Values estimated by a neural network:

- BiCdMnYO₆ (R3, No. 146), absolute temperature 300 K: ML-r²SCAN+U monoisotopic lattice thermal conductivity 2.79 W m-1 K-1
- Si (001) covered by Be₅Au, with Er segregated at the interface: ML-r²SCAN with HSE06 band edges (remark: this method failed a lab check; 4f levels left out) barrier height ΦBn 0.31 eV
- SrMnV5Se2O20 (P-3m1): ML-r²SCAN+U and HSE06 optical permittivity ε_opt 3.92
- Rb9Ag3AcNb3Se16 (R3m), neutral Se vacancy, Se-rich: ML-r²SCANh E_f 1.16 eV
- CdSe–Zn₀.₃₇₅Cd₀.₅₆₂₅Mg₀.₀₆₂₅Se heterointerface, pseudomorphic on CdSe(001): ML-HSE06 + SOC (remark: this method failed a lab check) band offset CBM(second layer) − CBM(first layer) 0.26 eV
- amorphous Te-Ge-Se (34 at.% Ge and 28 at.% Se, balance Te): ML-r²SCAN+rVV10 (remark: a learned potential made the glass) energy of formation from the elements -0.05 eV per atom
- R-3m Ba2NF(10-14) on Pm-3m BaSnO3(110): ML-r²SCAN+rVV10 (remark: this method failed a lab check) ideal work of separation 1.10 J/m²
- MnV₃Sb₂P₆O₂₄ (P1, No. 1): ML-HSE estimated band-gap energy 1.75 eV